MgFeRuSe2 (I-4m2) by ML-r²SCAN -> v_t 2.05 km s⁻¹
Cu₆PdIrBa₂ (#59) by ML-r²SCAN -> v_t 1.78 km s⁻¹
RhTlF₄ (#14) by ML-r2SCAN+U -> v_t 1.66 km s⁻¹
Zr3ZnN (Pm-3m) by ML-r²SCAN -> v_t 3.34 km s⁻¹